According to ML-r²SCAN, Pd5Al7 (Pm) has an average interband contribution to Im(ε) in the 800–2500 nm range of 27. At the ML-r²SCAN level, CaDy₂Te₄ (Pnma) (remark: 4f levels left out) shows a predicted band gap volume deformation potential of 3.2 eV.